{"formula": "L21 ScAg2In", "case": "(100) slab", "xc": "ML-DFT (r2SCAN)", "WF [eV]": 4.14}
{"formula": "La2Al3Bi5", "sg": "Ibam", "case": "(010) slab", "xc": "ML-DFT (r2SCAN)", "WF [eV]": 3.98}
{"formula": "InLi4N5", "sg": "R-3m", "case": "(0001) surface", "xc": "ML-DFT (r2SCAN)", "WF [eV]": 2.87}
{"formula": "TiFe3S6", "sg": "P6_3/mcm", "case": "(0001) slab", "xc": "ML-r2SCAN+rVV10", "WF [eV]": 4.83}
{"formula": "SbNb9O", "sg": "P4/mmm", "case": "(001) slab", "xc": "ML-DFT (r2SCAN)", "WF [eV]": 4.24}
{"formula": "Ir3Ga", "sg": "I-4", "case": "(001) slab", "xc": "ML-DFT (r2SCAN)", "WF [eV]": 4.91}
{"formula": "KCo3Pt15Rh3", "sg": "I4/mmm", "case": "(112) surface", "xc": "ML-DFT (r2SCAN)", "WF [eV]": 4.59}
{"formula": "Mg8Te3Pt20Se", "sg": "I-42m", "case": "(114) slab", "xc": "ML-DFT (r2SCAN)", "WF [eV]": 4.70}